Q: What does ML-r²SCAN and r²SCAN+rVV10 give for Ag₂MgGeTe₄ (I4̄2m, no. 121)?
A: The electronic dielectric constant is 10.1.

Q: What does ML-r²SCANh give for PbSn₂O₆ (R3̄m, no. 166)?
A: The electronic dielectric constant is 4.46.

Task: estimate the ML-r2SCAN meta-GGA result for PbHf7O15 (P21).
Answer: electronic dielectric constant 4.66

Q: What does ML-HSE06 hybrid DFT give for C6H5NO7PbS (P-1)?
A: The electronic dielectric constant is 3.08.

Q: What does ML-r2SCAN meta-GGA give for BaAlTaO₅ (P2₁/c, no. 14)?
A: The electronic dielectric constant is 3.70.

Q: What does ML-r2SCAN meta-GGA give for YHfAsO₆ (P312, no. 149)?
A: The ion-clamped dielectric constant (r²SCAN) is 3.90.

Q: What does ML-r²SCAN+U and HSE06 give for Pb₂V₅O₁₂ (P2/c, no. 13)?
A: The electronic dielectric constant is 4.81.

Q: What does ML-HSE06 hybrid DFT give for CH₃Br₃Te (P2₁/c, no. 14)?
A: The electronic dielectric constant is 4.07.

Task: estimate the ML-HSE06 hybrid DFT result for CsTi₂TlF₈ (C2/c, no. 15).
Answer: electronic dielectric constant 2.46

Task: estimate the ML-r²SCANh result for CaZnIn4Ge2N8 (Pc).
Answer: electronic dielectric constant 5.78

Q: What does ML-r2SCAN meta-GGA give for HfOSe (P2₁3, no. 198)?
A: The electronic dielectric constant is 7.50.

Task: estimate the ML-r²SCAN and r²SCAN+rVV10 result for InSiS₂ (Pnma, no. 62).
Answer: electronic dielectric constant 7.39

Task: estimate the ML-HSE06 hybrid DFT result for ZnTe3O10 (P-1).
Answer: electronic dielectric constant 3.96

Q: What does ML-r2SCAN meta-GGA give for SrMgTi₂O₆ (Pmc2₁, no. 26)?
A: The electronic dielectric constant is 5.24.

Q: What does ML-HSE06 hybrid DFT give for Cd₃CaS₄ (I4₁/a, no. 88)?
A: The electronic dielectric constant is 4.93.

Task: estimate the ML-r²SCAN and r²SCAN+rVV10 result for AgAlSnS4 (I-4).
Answer: electronic dielectric constant 5.50

Q: What does ML-r2SCAN meta-GGA give for Ag₂TaSbO₆ (P2₁, no. 4)?
A: The electronic dielectric constant is 5.04.

Task: estimate the ML-r2SCAN meta-GGA result for Sc7AsN6 (R3).
Answer: ion-clamped dielectric constant (r²SCAN) 10.8

Q: What does ML-HSE06 hybrid DFT give for LiInBr₄ (I4₁/a, no. 88)?
A: The electronic dielectric constant is 3.21.

Task: estimate the ML-r2SCAN meta-GGA result for CaC2O2N2 (R3c).
Answer: ion-clamped dielectric constant (r²SCAN) 3.22

Task: estimate the ML-r2SCAN meta-GGA result for Tl₂MoO₆ (P6₃/mcm, no. 193).
Answer: ion-clamped dielectric constant (r²SCAN) 7.31

Task: estimate the ML-HSE06 hybrid DFT result for Cs₃Mg₂Cl₇ (I4/mmm, no. 139).
Answer: electronic dielectric constant 2.71

Q: What does ML-r2SCAN meta-GGA give for Sr₃Lu₂Mg₉O₁₅ (P1̄, no. 2)?
A: The ion-clamped dielectric constant (r²SCAN) is 3.36.

Q: What does ML-r2SCAN meta-GGA give for BiGaTe2 (R3m)?
A: The ion-clamped dielectric constant (r²SCAN) is 24.2.

Task: estimate the ML-r²SCAN and r²SCAN+rVV10 result for Li₃NbS₄ (P4̄3m, no. 215).
Answer: electronic dielectric constant 3.25

Q: What does ML-r2SCAN meta-GGA give for Na24Er7GaBr48 (P-1)?
A: The ion-clamped dielectric constant (r²SCAN) is 2.95.

Q: What does ML-r2SCAN meta-GGA give for Al3RhS6 (R3)?
A: The ion-clamped dielectric constant (r²SCAN) is 8.4.

Task: estimate the ML-r²SCAN and r²SCAN+rVV10 result for SrCaScB₃S₈ (P2₁/m, no. 11).
Answer: electronic dielectric constant 5.19

Task: estimate the ML-HSE06 hybrid DFT result for Rb₃V₃O₈ (P3̄m1, no. 164).
Answer: electronic dielectric constant 3.40

Task: estimate the ML-r²SCAN+U and HSE06 result for YV₂O₅N (Pmn2₁, no. 31).
Answer: electronic dielectric constant 5.32

Q: What does ML-r2SCAN meta-GGA give for SnBiSe₂I (Pnma, no. 62)?
A: The ion-clamped dielectric constant (r²SCAN) is 11.2.

Q: What does ML-r2SCAN meta-GGA give for CaSc₂Si₃O₁₀ (P2₁/m, no. 11)?
A: The electronic dielectric constant is 3.18.